Machine-learning estimates, not calculations

SiC (F-43m), In migration by the interstitial mechanism, 3C, charge +1 / ML-r2SCAN / migration barrier 2.04 eV
zinc-blende InP, interstitial nickel diffusion, q=0 / ML-estimated HSE06 / migration barrier 0.69 eV
zinc-blende CdTe, interstitial rhenium diffusion, q=-1 / ML-r2SCAN / migration barrier 0.96 eV
monoclinic ZrO2, interstitial iron diffusion, q=+1 / ML-predicted r2SCAN / migration barrier 2.67 eV
Cu2O (Pn-3m), Mn migration by the interstitial mechanism, cuprite, charge +1 / ML-r2SCAN / migration barrier 0.55 eV
zinc-blende AlAs, vacancy-assisted diffusion of substitutional niobium on aluminum sites, q=-4 / ML-estimated r2SCAN / migration barrier 2.13 eV
rutile TiO2, interstitial silver diffusion, q=+3 / estimated r2SCAN / migration barrier 0.7 eV
orthorhombic Si2N2O, interstitial manganese diffusion, q=+1 / ML-estimated HSE06 / migration barrier 0.3 eV
β-Ga2O3, vacancy-assisted diffusion of substitutional niobium on gallium sites, q=-1 / ML-estimated r2SCAN / migration barrier 2.67 eV
zinc-blende GaP, interstitial cobalt diffusion, q=0 / surrogate HSE06 / migration barrier 0.38 eV
Ir (Fm-3m), W migration by the vacancy mechanism, fcc, on Ir's site, paired with a vacancy of Ir / ML-estimated r2SCAN / migration barrier 2.55 eV
fcc Cu, vacancy-assisted diffusion of substitutional vanadium on copper sites / estimated r2SCAN / migration barrier 0.78 eV
ZnO (P63mc), Zr migration by the vacancy mechanism, wurtzite, on Zn's site, paired with a vacancy of Zn, charge 0 / ML-estimated r2SCAN / migration barrier 1.43 eV
fluorite-type NiSi2, vacancy-assisted diffusion of substitutional copper on silicon sites / surrogate r2SCAN / migration barrier 1.66 eV
Y3Al5O12 (Ia-3d), Pd migration by the interstitial mechanism, garnet, charge 0 / surrogate r2SCAN / migration barrier 0.57 eV
Al2O3 (R-3c), Pt migration by the interstitial mechanism, corundum, charge +1 / surrogate HSE06 / migration barrier 1.77 eV
bixbyite Sc2O3, interstitial molybdenum diffusion, q=+2 / ML-predicted r2SCAN / migration barrier 2.1 eV
GaSb (F-43m), Pt migration by the interstitial mechanism, zinc-blende, charge 0 / estimated HSE06 / migration barrier 0.56 eV
polar orthorhombic HfO2, interstitial indium diffusion, q=+1 / estimated r2SCAN / migration barrier 1.67 eV
AlN (P63mc), Cr migration by the interstitial mechanism, wurtzite, charge +1 / ML-estimated r2SCAN / migration barrier 2.13 eV
ZnTe (F-43m), Sn migration by the interstitial mechanism, zinc-blende, charge +4 / surrogate r2SCAN / migration barrier 1.49 eV
rock-salt TiN, vacancy-assisted diffusion of substitutional sulfur on titanium sites / ML-predicted r2SCAN / migration barrier 4.01 eV
diamond-cubic Si, vacancy-assisted diffusion of substitutional boron on silicon sites, q=+1 / ML-r2SCAN / migration barrier 2.16 eV
GeO2 (P3121), C migration by the interstitial mechanism, α-quartz, charge +2 / ML-r2SCAN / migration barrier 1.19 eV
diamond-cubic C, vacancy-assisted diffusion of substitutional ruthenium on carbon sites, q=-1 / ML-r2SCAN / migration barrier 7.58 eV
fcc Pt, vacancy-assisted diffusion of substitutional iron on platinum sites / estimated r2SCAN / migration barrier 1.27 eV
bixbyite In2O3, interstitial silicon diffusion, q=+2 / surrogate r2SCAN / migration barrier 1.56 eV